Estimated by a model fitted to DFT

hafnium zirconium oxide (HfZrO4) [Pc, No. 7], pair made of an aluminum substitutional on zirconium and a beryllium substitutional on zirconium (Al_Zr–Be_Zr), an ordered alloy by surrogate HSE => binding energy ((Al_Zr-Be_Zr) (q = -1) from Al_Zr (q = -1) + Be_Zr (q = 0), energy cost of separating the pair) 1.16 eV
monoclinic HfO2, pair made of a manganese substitutional on hafnium and the cobalt interstitial (Mn_Hf–Co_i) by ML-HSE => binding energy (EF at the CBM, energy cost of separating the pair) 0.36 eV
bixbyite In2O3 [Ia-3, No. 206], pair made of an oxygen-on-indium antisite and a sulfur substitutional on oxygen (O_In–S_O) by estimated HSE => binding energy (EF at midgap, energy cost of separating the pair) 2.8 eV
molybdenite (MoS2) [P63/mmc, No. 194], pair made of a phosphorus substitutional on molybdenum and the copper interstitial (P_Mo–Cu_i) by ML-predicted HSE => binding energy ((P_Mo-Cu_i) (q = 0) from P_Mo (q = -1) + Cu_i (q = +1), energy cost of separating the pair) 0.94 eV
β-N4Si3, pair made of a manganese substitutional on silicon and a phosphorus substitutional on silicon (Mn_Si–P_Si) by estimated HSE => binding energy ((Mn_Si-P_Si) (q = -1) from Mn_Si (q = -2) + P_Si (q = +1), energy cost of separating the pair) 1.6 eV
rutile O2Ti [P42/mnm, No. 136], pair made of a lanthanum substitutional on titanium and a zinc substitutional on titanium (La_Ti–Zn_Ti) by ML-predicted HSE => binding energy (neutral defects, energy cost of separating the pair) 0.71 eV
4H-SiC [P63mc], Al on C's site next to Be on C's site by ML-predicted HSE => binding energy ((Al_C-Be_C) (q = +1) from Al_C (q = +1) + Be_C (q = 0), energy cost of separating the pair) 2.01 eV
monoclinic ZrO2 [P21/c], Ta on Zr's site next to interstitial K by ML-predicted HSE => binding energy ((Ta_Zr-K_i) (q = +1) from Ta_Zr (q = 0) + K_i (q = +1), energy cost of separating the pair) 0.15 eV
wurtzite AlN [P63mc, No. 186], pair made of an oxygen substitutional on nitrogen and the vanadium interstitial by ML-estimated HSE => binding energy (neutral defects, energy cost of separating the pair) 1.48 eV
zinc blende AsGa [F-43m, No. 216], pair made of an indium substitutional on gallium and a strontium substitutional on gallium (In_Ga–Sr_Ga) by estimated HSE => binding energy ((In_Ga-Sr_Ga) (q = 0) from In_Ga (q = 0) + Sr_Ga (q = 0), energy cost of separating the pair) 0.02 eV
zinc blende CdTe, pair made of a germanium substitutional on cadmium and a sulfur substitutional on tellurium (Ge_Cd–S_Te) by estimated HSE => binding energy ((Ge_Cd-S_Te) (q = 0) from Ge_Cd (q = 0) + S_Te (q = 0), energy cost of separating the pair) 0.4 eV
indium gallium zinc oxide (InGaZnO4) [P2/m, No. 10], pair made of an antimony substitutional on zinc and a zinc-on-gallium antisite (Sb_Zn–Zn_Ga), an ordered alloy by ML-estimated HSE => binding energy (neutral defects, energy cost of separating the pair) 2.86 eV